gallium(II) sulfide (P-6m2), V_{S} center, at the defect's most favorable μ limit by ML-r²SCAN+rVV10 with HSE06 band edges (remark: further charges may be stable) => formation energy with Fermi level at valence band top (charge 0) 1.46 eV
Li2RhMg2 (C2/m) by ML-r2SCAN => resistivity times mean free path 13.3 ×10⁻¹⁶ Ω m²
Co2B2RhF14 (P21/c) by ML-r²SCAN+U => log moment slope with log volume 0.03
Ti2VPd5 (Ibam) by ML-r2SCAN => cohesive energy 4.87 eV/atom